O$_{2}$Al (P2/m), neutral O-site vacancy, at the O-rich extreme
functional: ML-r²SCAN
ΔE$_{f}$: 0.87 eV